Estimates from a network trained on simulations for materials that may not exist (not first-principles results).

Compound & Symmetry & Case & Functional & Remark & Result \\
\hline
C8H12I2O4 & P21/c & I vacancy & ML-HSE06 & further charges may be stable & (0/+) donor level below the conduction band 3.14 eV \\
CaCr$_3$(BO$_3$)$_4$ & R32, rhombohedral & - & ML-r2SCAN+U & - & elastic modulus c$_{44}$ 64.9 GPa \\
Zn$_3$MnSe$_2$S$_2$ & Cmm2, orthorhombic & - & ML-r²SCAN & - & magnetization M 0.000 μ_B/atom \\
Si$_{0.87}$N$_{0.13}$:H glass (31 at.% H, ρ = 2.195 g/cm³) & - & - & ML-r2SCAN+rVV10 & a learned potential made the glass; the potential biases the coordination & average coordination number Z 3.9 \\